README: all listed values are machine-learned estimates of what the stated method would give and should not be cited as calculations or measurements. Some random noise has been added.

Based on estimated HSE06, the total cluster binding energy for a vacancy decorated with one Sb and two Be on adjacent substitutional sites in diamond cubic silicon (remark: all defects neutral) is estimated at 4.9 eV.
For reference, the estimated r2SCAN+rVV10 relaxed work of separation (cost per unit area of detaching the film, with the impurity on the more favourable face) for NiAl(110) in contact with Y-terminated YB2(0001) across an interface containing a sheet density of 9.6e14 fluorine atoms per cm² (remark: this method has passed no lab check, and failed one on pairs that react) is about 0.5 J m-2.
The estimated r2SCAN+rVV10 result for the work of separation after relaxation of the Sn(100)/TiSi(001) stack with a sheet density of 1.1e15 fluorine atoms per cm² between the layers (remark: this method has passed no lab check, and failed one on pairs that react) is about 0.5 J m-2.
Checked the estimated HSE06 E_bind for neutral defects (positive = bound) for the S(O)–Sn(Ge) center in rutile GeO2 and got -0.20 eV.
The association energy (> 0 is attractive) for neutral defects for a defect pair of a substitutional tin impurity and a substitutional boron impurity in diamond-cubic germanium, according to estimated HSE06, is 0.20 eV.
For reference, the estimated r2SCAN interfacial dopant segregation energy for germanium on a host lattice site where BeAu meets Si(111) (remark: an idealized interface) is 0.10 eV.
At the estimated HSE06 level, the pair binding energy for neutral pair from neutral constituents (positive means attraction) for the (Cr_i + F_i) complex in zinc telluride (ZnTe) is 1.7 eV.
For the Li(i)–Y(Ga) center in wurtzite GaN, the Eb (isolated defects minus complex) for neutral defects expected from estimated HSE06 is 0.60 eV.
As for a vacancy of N next to Hf on B's site in BN (F-43m), the pair binding energy for neutral pair from neutral constituents (energy released on pairing) with estimated HSE06 comes out at 3.81 eV.
With exchange and correlation described by estimated HSE06, the Eb (neutral defects, isolated defects minus complex) for Co on Ge's site next to interstitial Mn in zinc-blende SiGe (F-43m, an ordered alloy) is 1.8 eV.
In estimated HSE06, the incremental interstitial binding energy associated with the defect in diamond-cubic germanium made by adding an extra gold atom between lattice sites to a complex of one vacancy and two B on adjoining lattice sites (remark: all defects neutral) is 5.2 eV.
If estimated r2SCAN+rVV10 is used for Rh(001) in contact with LaPO4(010) across an interface containing 8.1 fluorine atoms per square nanometre (remark: this method failed a lab check: a work of adhesion's change between two substrates), the resulting work of separation (relaxed separated slabs minus the joined interface, per unit area, with the impurity on its preferred side) is 1.1 J m-2.
